Estimates, from a fitted model

ML-estimated tensile modulus [GPa]
Tl0.25Cd0.75 | 22.0
Zr2.7Ni2Sn0.3 | 145
Tm2GeO5 | 146
Ti3Ge | 165
MoV2 (Fd-3m) | 154
BaCo1.9Rh0.1Al9 | 146
ZrTiAsC | 258
Sm2Si2.36Sc0.64O3.5N3.5 | 191
Ru3In | 182
PtAu3 | 95
Si2Sb | 88
CaNiSb | 90
Ni0.84Cu0.16 | 203
ZnKNi2Sb2 | 62
NaAg2C6N5 | 15.8
Dy5P3 | 107